Predictions of a model fitted to DFT:

## W50Ca40Ni10 amorphous alloy
ML-r2SCAN meta-GGA results
remark: a learned potential made the glass
formation energy: 0.40 eV/atom

## LaFeH3 (Cmcm)
ML-r2SCAN meta-GGA results
hole mass: 2.97 m_e

## amorphous La0.8Si0.2O1.16N0.29 on InP
ML-r²SCAN with hybrid band edges results
remark: a learned potential made the glass; this method failed a lab check
electron barrier: 2.27 eV

## Y4C3 (I-43d), interstitial Y
ML-r²SCAN with HSE06 band edges results
remark: further charges may be stable
transition level above valence band (+1/0): 0.96 eV

## Au, isolated Sn solute atom
ML-r2SCAN meta-GGA results
heat of solution from its element: 0.10 eV

## SrSb2F12 (No. 2)
ML-PBEsol+U results
static dielectric constant: 6.52

## Ba5Sb4 (No. 64), Sn at the Sb position (Sn_Sb)
ML-HSE06 hybrid DFT results
remark: further charges may be stable
transition level above valence band (0/-1): 0.13 eV

## SnF(SF4) (No. 2)
ML-HSE06 hybrid DFT results
estimated band gap: 4.44 eV

## MnIr2Al4(0001) (No. 166)
ML-RPBE results
adsorption energy of C by RPBE: 3.36 eV

## amorphous 43.5Al2O3–41.7Li2O–14.8GeO2 (mol%)
ML-r²SCAN+rVV10 results
remark: a learned potential made the glass
Young's modulus: 103 GPa

## Lu3Bi3As10O23 (No. 1)
ML-r²SCAN0 results
electronic permittivity: 3.70

## Ca2TiO4 (No. 62), Nb at the Ti position (Nb_Ti)
ML-DD-RSH-CAM results
remark: further charges may be stable
transition level above valence band (+1/0): 6.06 eV

## PdSn4 on AlSb(001)
ML-r²SCAN with HSE06 band edges results
remark: this method failed a lab check
electron barrier: 0.95 eV

## YAs(1 0 0) (No. 225)
ML-RPBE results
adsorption energy of OH by RPBE: 0.08 eV

## ScCd3(CN2)2F5 (Cm)
ML-r2SCAN meta-GGA results
electronic permittivity by r2SCAN: 3.32

## NaGdO2 (Pnma), at 300 K
ML-r2SCAN meta-GGA results
isotopically pure lattice thermal conductivity: 4.6 W/(m K)

## SiPdRh (No. 173)
ML-r2SCAN meta-GGA results
mean linear thermal expansion at 300 K: 9.6 ppm/K

## ZrPd2(0 1 0) (No. 62)
an ML model of the study of adsorption in HSE06 (starting from r²SCAN's structures) results
adsorption energy of H by HSE06: -0.62 eV

## NiCa3GeO6 (No. 167), neutral O vacancy (V_O), O-rich
ML-r2SCAN meta-GGA results
formation energy: 5.16 eV

## a-Al0.51Si0.49O1.248N0.332
ML-HSE06 hybrid DFT results
remark: a learned potential made the glass
estimated gap with tail states: 4.59 eV

## Ca4As2Te (No. 173)
ML-r²SCAN+rVV10 results
remark: without LO-TO splitting
highest zone-center phonon frequency: 251 cm-1

## Ho5Mo2Te2(0 0 1) (No. 63)
ML-r2SCAN meta-GGA results
work function: 3.15 eV

## amorphous Fe94Hf6 oxide
ML-r²SCAN+rVV10 results
remark: a learned potential made the glass
density: 5.63 g/cm³

## a-Al3Se50Te47
ML-r²SCAN with HSE06's shift results
remark: a learned potential made the glass; this method failed a lab check
estimated Tauc gap: 0.72 eV